Rb2CsUCl6 (C2/m)
functional: ML-r2SCAN+U shifted to the HSE06 gap
direct absorption at 589 nm: 0.0 per μm

La12TeSeS12O12 (R-3, rhombohedral)
functional: ML-r2SCAN
mean longitudinal polar phonon: 39.9 meV